These calculated values have been blurred a little, so none is exact.

The approximate DFT-r2SCAN number for the highest transition-state energy among solute hops of V(Ga)-mediated Zn(Ga) diffusion in gallium phosphide (GaP) (#216, zinc-blende, 4- charge state) (remark: The guest and the vacancy have formal charges of one sign, so they may repel, and be kept together only by the definition) is about 2.4 eV.
Question: For P in place of Ge or Si at the interface of Ge on Si(111) (1.95×10¹⁴ per cm²), what is the energy of segregation from the germanium interior to the interface in approximate DFT-r2SCAN? Answer: -0.32 eV.
Within approximate DFT-HSE06, the metastable triple acceptor level (3−/2−) below E_c for the Ti–N complex (Ti(Hf)–N(i)) in monoclinic hafnia (remark: Ti_Hf–N_i(-3) can rearrange into a lower defect; Ti_Hf–N_i can rearrange into a lower defect) comes to about 2.1 eV.
For Al on B's site in h-BN (P63/mmc) (remark: some electrons of Al_B(-2) may be the host's own), approximate DFT-HSE06 gives the metastable double acceptor level (2−/−) below E_c as -0.03 eV.
For Sn in place of Ge at the interface of GaAs on Ge(001) (0.78×10¹⁴ per cm²), approximate DFT-r2SCAN gives the shift in band alignment of GaAs with respect to germanium as 0.0 eV.
At the approximate DFT-r2SCAN level, the highest transition-state energy among solute hops for V(Zr)-mediated Ti(Zr) diffusion in zirconium dioxide (ZrO2) (#14, monoclinic, 4- charge state) is 2.25 eV.
Approximate DFT-r2SCAN predicts the dopant energy in bulk Al0.5Ga0.5As relative to bulk GaAs for Mg replacing Al or Ga at the interface of Al0.5Ga0.5As grown on GaAs(001) (1.56×10¹⁴ cm⁻²) to be about 0.2 eV.
The approximate DFT-r2SCAN result for the upper bound for the barrier height of long-range 3-D migration of Mg(i) migration in hafnia (HfO2) (#29, polar orthorhombic, 2+ charge state) is 3.95 eV.
According to approximate DFT-r2SCAN, the ideal work of separation with unrelaxed surfaces for the largely disordered V3La–a-ZrO2 interface, with 2 interfacial O atoms per nm² (remark: a learned potential made the glass) equals about 4.51 J/m^2.
We consider the AlAs–InxGa1−xP (x = 0.375) heterointerface, pseudomorphic on GaAs(110), for which the approximate HSE06 with spin–orbit coupling CBO (In0.375Ga0.625P − AlAs) is about 0.3 eV.
The approximate r2SCAN+rVV10 with HSE06 band edges result for the VBO (SiC − ZrO2) of the SiC(111)B [F-43m]/cubic ZrO2(111) heterojunction is 2.12 eV.
The approximate r2SCAN (VASP, relaxed) value of the segregation energy relative to the bulk for the in-film Sb-on-Si substitution with 4 Ti and 3 Si neighbours at the a-Ti0.50Si0.50-on-Si contact (site 10, wide sample 10) is about -1.1 eV.
At the approximate PBE0 level, the acceptor level (−/0) above E_v for the C–C complex (C(Si)–C(Si)) in alpha-quartz silica (remark: C_Si–C_Si(0) may not be converged; the host may rearrange around C_Si–C_Si(-1)) is 6.8 eV.
Approximate DFT-r2SCAN puts the vacancy–solute binding energy (positive values indicate attraction) for Cr migration by the vacancy mechanism in Nb (Im-3m, bcc, on Nb's site, paired with a vacancy of Nb) at about 0.22 eV.
